Read every value below as a machine-learned estimate of what the stated method would give, not as a calculation or measurement. Some random noise has been added.

Question: For the Cu–Ni complex (Cu_{Ge}–Ni_{Ge}) in α-Ge, what is the E_bind (energy released on pairing) for neutral defects in surrogate HSE06 hybrid DFT? Answer: about 0.2 eV.
The binding energy Eb (positive if bound) for neutral pair from neutral constituents that surrogate HSE06 hybrid DFT assigns to a pair made of interstitial Cu and a Se substitutional on O in θ-aluminum(III) oxide is -0.5 eV.
Using surrogate r2SCAN meta-GGA, we find that the segregation energy (best interface site versus semiconductor bulk, negative values favour pile-up) for the Nb_i defect at the interface between a-B₀.₉Hf₀.₁O₁.₅₅ and Si(001) (remark: an idealized interface; a learned potential made the glass) is 0.0 eV.
For the best-site segregation energy (interface minus semiconductor interior) for Sn at a site normally held by Si at the interface between EuSi₂ and SiGe(001) (remark: an idealized interface), the surrogate r2SCAN meta-GGA value is -0.10 eV.
Question: For the interface between Sn(100) and W-ended W₂B(001) (CuAl2 structure) containing H at 1.25 monolayer coverage (remark: this method has passed no lab check, and failed one on pairs that react), what is the separation energy per unit area (after relaxation, impurity kept on the side that minimizes the energy) in surrogate r²SCAN+rVV10? Answer: 1.2 J m-2.
Evaluating the separation energy per unit area (after relaxation, impurity kept on the side that minimizes the energy) for the Mo(110)/AlPO₄(101̄2) (berlinite structure) boundary decorated with 5.9 atoms of Mn per square nanometre (remark: this method failed a lab check: a work of adhesion's change between two substrates) with surrogate r²SCAN+rVV10 gives 1.4 J m-2.
Question: For a defect pair of Al on a lattice site and Ga on a lattice site (Al_Si–Ga_Si) in elemental silicon, what is the pair binding energy (neutral defects, isolated defects minus complex) in surrogate HSE06 hybrid DFT? Answer: about 0.3 eV.
For an interstitial S atom located at the Si(001)/TiRh₃ boundary (remark: an idealized interface), the surrogate r2SCAN meta-GGA interface segregation energy is -4.1 eV.
This section concerns a pair of adjacent defects in WSe₂ monolayer comprising an empty W lattice site and Li at a site normally held by W, whose neutral-state binding energy in surrogate HSE06 hybrid DFT is about 0.7 eV.
When Mg on Si's site next to interstitial Sc in zinc-blende SiGe (F-43m, an ordered alloy) is treated with surrogate HSE06 hybrid DFT, the Eb for neutral defects (positive = bound) is about 2.3 eV.
